ML-r²SCAN+rVV10 gives a-Si<sub>0.83</sub>B<sub>0.09</sub>Al<sub>0.08</sub>O<sub>0.879</sub>N<sub>0.691</sub> (remark: a learned potential made the glass) a mean bond length of 1.672 Å. ML-r²SCAN+rVV10 gives amorphous 88.3ZnO-8.4Ga<sub>2</sub>O<sub>3</sub>-3.4Al<sub>2</sub>O<sub>3</sub> (mol%) (remark: a learned potential made the glass) a mean bond length of 1.951 Å. ML-r²SCAN+rVV10 gives amorphous Al oxynitride with 8% N (remark: a learned potential made the glass) a mean bond length of 1.812 Å. ML-r²SCAN+rVV10 predicts that Ba<sub>88</sub>Nb<sub>12</sub> metallic glass (density 2.414 g/cm³) (remark: a learned potential made the glass) has a mean bond length of 3.185 Å. ML-DFT (r2SCAN) predicts that W<sub>58</sub>B<sub>26</sub>Nb<sub>16</sub> metallic glass (remark: a learned potential made the glass) has a mean bond length of 2.719 Å. ML-DFT (r2SCAN) predicts that amorphous Ge28Ni56B16 (remark: a learned potential made the glass) has a mean bond length of 2.415 Å. ML-r²SCAN+rVV10 predicts that amorphous 37.9Al<sub>2</sub>O<sub>3</sub>-34.5MgO-20.7SiO<sub>2</sub>-6.9CaO (mol%) (remark: a learned potential made the glass) has a mean bond length of 1.874 Å. ML-r²SCAN+rVV10 predicts that amorphous Al65H14Si13O8 at 2.724 g/cm³ (remark: a learned potential made the glass) has a mean bond length of 2.203 Å.